Estimates, from a fitted model

Columns: ML-estimated hardness [GPa]; ML-estimated temperature of fusion [K]
Fe2.54V0.46Ge 7.4, 1481
Ni2As1.9P0.1O7 6.3, 1509
YSiN3 15.2, 1867
ZrFePd 7.1, 1579
Yb12O 0.52, 1059
SrLaAgS3 2.14, 1553
Ti1.08Nb0.9Cr3.8994Cu0.1206 8.9, 1814
Rh1.85Pt0.15AlB2 11.4, 1710
Co0.95Re0.05 2.59, 1580
GeNbMoBa 4.25, 1618
Cr2GeN 4.00, 1560
HfZrTaTiNiC5 18.7, 2619
Co2SnO4F2 (Pnma) 7.2, 1368
Er5O12Sc3 9.8, 2487
Sr0.1Ba0.9 0.411, 957
In2VIr5B2 8.3, 1720
NdCr6 6.9, 1625
Zr0.97C0.03N0.98 18.7, 3323
SrNdAgS3 2.26, 1539
EuB12 29.1, 2361
La2GdNbO7 (Cmcm) 6.7, 2266
EuB4.2Rh1.8 15.3, 1972
Si0.43Ge0.57O2 9.3, 1421
Tl4PbLa3 1.47, 1334
RuAs0.3Se1.7 7.7, 1495
RhO12 2.37, 337
Ba2Nd0.18Mn0.82MoO6 6.9, 1899
HfNbMnTiZrC5 24.2, 2726
Si2Mn2Ru (I4/mmm) 9.2, 1617
Hf2ZrNiRh2Cu3 6.4, 1535
Ti0.69Zr0.31C 26.6, 3252
CLi2O2Y2 (P63/mmc) 7.6, 1724